Predictions of a model fitted to DFT for known or invented materials (not calculations)

ML-r2SCAN+rVV10 and r2SCAN predicts that cesium lutetium oxide (CsLuO2) [R-3m] has an IR intensity of the most intense mode of 2044 km/mol. ML-r2SCAN gives Hf3N2O3 [Cmc21] a maximum longitudinal piezoelectric voltage coefficient of 10 mV m/N. ML-r2SCAN predicts that Sr2AuSi2 [C2/m] has a minimum unscreened ħω_p over polarizations of 1.52 eV. ML-r2SCAN predicts that zinc gallium oxide (ZnGa4O7) [Pmn21] has an electron polaron binding energy of 97 meV.